Surrogate-model predictions

## LaMg2(100) [Fd-3m]/LaS(100) [Fm-3m]
ML-predicted r²SCAN+rVV10 results
ideal work of separation: 0.98 J/m^2

## Ca(100) [Fm-3m]/WP2(010) [Cmc21]
ML-predicted r²SCAN+rVV10 results
ideal work of separation: 2.24 J/m^2

## P4/mmm FeNi(001) on P42/mnm IrO2(110)
ML-predicted r²SCAN+rVV10 results
ideal work of separation: 4.29 J/m^2

## ScGe2(010) [Cmcm]/WSi2(110) [I4/mmm]
ML-predicted r²SCAN+rVV10 results
ideal work of separation: 3 J/m^2